{"compound": "In2LuRa4BS10", "space_group": "P-1, No. 2", "method": "ML-DFT-r2SCAN", "shear modulus [GPa]": 20.0}
{"compound": "amorphous Si–Na–Mg–O (23.4 at.% Si, 10.7 at.% Na, 7 at.% Mg and 59 at.% O)", "method": "ML-r2SCAN+rVV10", "remark": "a learned potential made the glass", "density [g/cm³]": 2.45}